Machine-learning estimates, not calculations

Calculations on CsCl-type TbMg(100) on top of orthorhombic NiSi(011) with surrogate r2SCAN+rVV10 yield a W_sep of 3.42 J m⁻².

With surrogate r2SCAN+rVV10, we obtain for tetragonal Cr₅B₃(112) on top of tetragonal TiAl(101) a W_sep of 4.66 J m⁻².

Calculations on A15 Nb₃Te(111) on top of cubic Ir(100) with surrogate r2SCAN+rVV10 yield a W_sep of 5.38 J m⁻².

Calculations on cubic FeRh(100) on top of cubic BaF₂(110) with surrogate r2SCAN+rVV10 (remark: this method failed a lab check: work of separation) yield a W_sep of 0.91 J m⁻².

Calculations on face-centered cubic Pt(111) on top of orthorhombic LaFeO₃(110) with surrogate r2SCAN+rVV10 (remark: this method failed a lab check: work of separation) yield a W_sep of 1.41 J m⁻².

With surrogate r2SCAN+rVV10, we obtain for tetragonal AgAuF₄(110) on top of tetragonal CuAlSe₂(110) a W_sep of 1.32 J m⁻².

Calculations on P6/mmm LaCu2(10-11) on Fd-3m MgAl2O4(110) with surrogate r2SCAN+rVV10 (remark: this method failed a lab check: work of separation) yield a W_sep of 1.35 J m⁻².

Calculations on CrSi2-type NbGe₂(101̄1) on top of rhombohedral KSmS₂(0001) with surrogate r2SCAN+rVV10 (remark: this method failed a lab check: work of separation) yield a W_sep of 0.32 J m⁻².

With surrogate r2SCAN+rVV10, we obtain for tetragonal V₈N(100) on top of TaN(112̄0) (P6̄2m) a W_sep of 5.4 J m⁻².

With surrogate r2SCAN+rVV10, we obtain for orthorhombic HfSi₂(021) on top of orthorhombic PtSi(011) a W_sep of 2.24 J m⁻².

With surrogate r2SCAN+rVV10, we obtain for grossite CaAl₄O₇(100) on top of rhombohedral LaAlO₃(0001) a W_sep of 2.05 J m⁻².

With surrogate r2SCAN+rVV10, we obtain for Pm-3m PaIr3(110) on P-4m2 InGaAs2(112) [zincblende (110)] (remark: this method failed a lab check: work of separation) a W_sep of 3.34 J m⁻².

With surrogate r2SCAN+rVV10, we obtain for tetragonal Sn(110) on top of β-Co(110) a W_sep of 2.92 J m⁻².

With surrogate r2SCAN+rVV10, we obtain for hexagonal TaB₂(101̄1) on top of cubic InAs(110) (remark: this method failed a lab check: work of separation) a W_sep of 1.26 J m⁻².

With surrogate r2SCAN+rVV10, we obtain for I4/mmm Pa(110) on Fm-3m Co2FeAl(100) a W_sep of 5.44 J m⁻².

With surrogate r2SCAN+rVV10, we obtain for the interface between CuZn(110) and TiO₂(100) (rutile type) (remark: this method failed a lab check: a work of adhesion's change between two substrates) a W_sep of 0.57 J m⁻².

With surrogate r2SCAN+rVV10, we obtain for 3C-Ag(110) on top of bct In(101) a W_sep of 1.69 J m⁻².

Calculations on cubic KZnF₃(100) on top of cubic CuI(110) with surrogate r2SCAN+rVV10 yield a W_sep of 0.25 J m⁻².

With surrogate r2SCAN+rVV10, we obtain for the interface between CuAu(101) and Fe2P-type Pd₂Si(0001) (remark: this method has passed no lab check, and failed one on pairs that react) a W_sep of 2.58 J m⁻².

With surrogate r2SCAN+rVV10, we obtain for P63/mmc Ti(10-11) on Cmcm NiB(010) a W_sep of 4.33 J m⁻².

With surrogate r2SCAN+rVV10, we obtain for I41/amd TbPO4(110) on I41/amd YPO4(110) a W_sep of 1.28 J m⁻².

Calculations on I41/amd GdVO4(100) on Fm-3m HfO2(111) with surrogate r2SCAN+rVV10 yield a W_sep of 1.25 J m⁻².

Calculations on cubic LiBr(110) on top of hexagonal NaO(101̄0) with surrogate r2SCAN+rVV10 yield a W_sep of 0.85 J m⁻².

With surrogate r2SCAN+rVV10, we obtain for cubic GaN(110) on top of cubic SiC₂N₄(100) a W_sep of 1.2 J m⁻².

Calculations on the interface between Pd(001) and Sr-terminated cubic perovskite-type SrMoO₃(001) with surrogate r2SCAN+rVV10 (remark: this method has passed no lab check, and failed one on pairs that react) yield a W_sep of 1.72 J m⁻².

Calculations on Pm-3n Mo3Si(110) on P-6m2 WC(11-20) with surrogate r2SCAN+rVV10 yield a W_sep of 5.05 J m⁻².

Calculations on cubic PbS(100) on top of cubic PbF₂(111) with surrogate r2SCAN+rVV10 yield a W_sep of 0.38 J m⁻².

Calculations on tetragonal PrOBr(001) on top of cubic CaSe(100) with surrogate r2SCAN+rVV10 yield a W_sep of 0.53 J m⁻².

Calculations on GdFeO3-type SrRuO₃(010) on top of cubic ErSb(100) with surrogate r2SCAN+rVV10 yield a W_sep of 2.99 J m⁻².

Calculations on rhombohedral Ni₃Se₂(101̄1) on top of NaCl-type HgPo(110) with surrogate r2SCAN+rVV10 yield a W_sep of 0.99 J m⁻².

With surrogate r2SCAN+rVV10, we obtain for tetragonal CuAl₂(110) on top of columbite-type MgNb₂O₆(100) (remark: this method failed a lab check: work of separation) a W_sep of 1.21 J m⁻².

Calculations on rhombohedral MgPSe₃(0001) on top of orthorhombic BaPdS₂(110) with surrogate r2SCAN+rVV10 yield a W_sep of 0.34 J m⁻².